Q: What does ML-r2SCAN+rVV10 give for I-4 Ni3P(101)/F-43m CdSe(110) (remark: this method failed a lab check)?
A: The work of separation W_sep is 1.4 J m⁻².

Task: estimate the ML-r2SCAN+rVV10 result for Fm-3m Ni(110)/F-43m InSb(100) (remark: this method failed a lab check).
Answer: work of separation W_sep 2.8 J m⁻²

Q: What does ML-r2SCAN+rVV10 give for Pm-3m YAg(110)/I4/mcm KN3(112) (remark: this method failed a lab check)?
A: The work of separation W_sep is 0.7 J m⁻².

Task: estimate the ML-r2SCAN+rVV10 result for I4/mmm TiAl3(112) on C2/m Sr2Ru3O10(100) (remark: this method failed a lab check).
Answer: work of separation W_sep 3.5 J m⁻²